Estimates for ideal, clean interfaces

* ZrRu(110) on LaRh(010): ML-predicted r²SCAN+rVV10 interface separation energy 2.3 J/m²
* Pt2Si(100) on YPt3(110): ML-predicted r²SCAN+rVV10 interface separation energy 4.4 J/m²
* Ge2As2Te5(0001) on NaBr(100): ML-predicted r²SCAN+rVV10 interface separation energy 0.2 J/m²
* P63/mmc MnTe(0001) on F-43m AlAs(111)B: ML-predicted r²SCAN+rVV10 interface separation energy 0.8 J/m²
* Zn(0001) deposited on SiO2(101) (α-cristobalite type): ML-predicted r²SCAN+rVV10 (remark: this method failed a lab check: a work of adhesion's change between two substrates) work of interfacial separation per unit area 0.2 J/m²
* Sc5Ge3(0001) on AlP(111)A: ML-predicted r²SCAN+rVV10 (remark: this method failed a lab check: work of separation) interface separation energy 2.4 J/m²
* YNi2(100) on LaNi2(110): ML-predicted r²SCAN+rVV10 interface separation energy 2.9 J/m²
* Ce(111) deposited on Sr-terminated orthorhombic perovskite-structured SrZrO3(101): ML-predicted r²SCAN+rVV10 (remark: this method failed a lab check: a work of adhesion's change between two substrates) work of interfacial separation per unit area 1.3 J/m²